Estimates, from a fitted model

# ML-estimated static permittivity; ML-estimated energy gap [eV]; ML-estimated formation energy [eV/atom]
Sr₁.₉Ca₀.₁Si (#62): 24.4 1.14 -0.44
Nd₄W₄Cl₆O₂₁: 9.9 3.68 -2.33
Sc₂Ga₀.₉₄In₀.₀₆F₉: 6.3 9.01 -3.81
Cd4ErB3O10: 11.7 3.71 -2.29
R-3 Nd2AlInS6: 20.7 2.12 -1.72
P-3m1 Zn3Sr2Ta4O15: 25.7 4.08 -2.85
Cu₂ScTaO₆: 20.9 2.46 -2.40
BaTa₂TeO₈: 50 3.86 -2.71
K2C1.94P0.06O4: 5.4 3.77 -1.75
Ca₃In₂Fe₆As₂F₃₀: 7.0 3.64 -2.79
NdRb₂NaB₂O₆: 9.8 5.17 -2.74
Rb₂SiBr₄O₁₃: 7.1 5.04 -0.67
C₀.₄₄N₀.₅₆: 3.81 4.46 0.51
DyIrO₃: 13.2 1.79 -2.36
Fm-3m Pb0.71Sn0.29O: 22.5 1.73 -1.27
Be₀.₇Cd₀.₃O: 9.9 4.65 -2.51